Learned estimates of DFT results.

When amorphous Si60B19Al15Ti6 oxide is calculated with ML-r2SCAN with HSE06's shift (remark: a learned potential made the glass; this method failed a lab check), the estimated optical gap E_opt from Tauc extrapolation is 4.87 eV. When a neutral P monovacancy (V_P) in cubic Mg4P6ON12 [I-43m, no. 217] (μ_P at the P-rich limit) is calculated with ML-r2SCAN meta-GGA, the formation enthalpy is 9.19 eV. When a (10-1)-oriented surface of triclinic B2O3NH3 [P1, no. 1] (from the bulk band edges) is calculated with ML-r2SCAN meta-GGA, the ionization energy is 7.00 eV. We ran ML-r2SCAN meta-GGA on the (Mg_Sb + Sb_Mg) defect complex in tetragonal Au5MgSb [P4/mmm, no. 123] (charge: 0) and found that its formation energy of a close antisite pair is 0.37 eV. We ran ML-r2SCAN+rVV10 with HSE06 band edges on SrSn(010) [Cmcm] on CuAlS2(110) [I-42d] (remark: this method failed a lab check) and found that its Schottky barrier to the conduction band is 1.16 eV. We ran an ML model of a dielectric-dependent hybrid + spin-orbit coupling on LaScxIn1−xO3 (x = 0.25)/KxNa1−xSbO3 (x = 0.5) on a (001) BaSn0.5Ti0.5O3 substrate (remark: this method failed a lab check) and found that its electron barrier from LaSc0.25In0.75O3 into K0.5Na0.5SbO3 is -3.98 eV. When orthorhombic Pt7Zn6Y6Ba2 [Cmcm, no. 63] is calculated with ML-r2SCAN meta-GGA, the enthalpy of formation is -0.93 eV/atom. When hexagonal ZnMn2N [P63/mmc, no. 194] is calculated with ML-r2SCAN meta-GGA, the rigidity modulus is 80 GPa. When 1L-ZrSe2 in contact with Rh(100) is calculated with ML-r2SCAN+rVV10 with HSE06 band edges (remark: this method failed a lab check), the Schottky barrier to the conduction band is 0.40 eV. We ran ML-HSE06 + spin-orbit coupling on GaAs1−xSbx (x = 0.9375)/GaSb on a (001) AlAs0.625Sb0.375 substrate (remark: this method failed a lab check) and found that its hole barrier from GaAs0.0625Sb0.9375 into GaSb is -0.05 eV. We ran ML-r2SCAN with HSE06's shift on amorphous SiMgOxNy (Si:Mg = 56:44, O:N = 59:41) (remark: a learned potential made the glass; this method failed a lab check) and found that its estimated optical gap E_opt from Tauc extrapolation is 4.92 eV. We ran ML-r2SCAN+rVV10 on Rb2Co2PdSe4 [P-1] and found that its CBM effective mass is 2.25 m_e.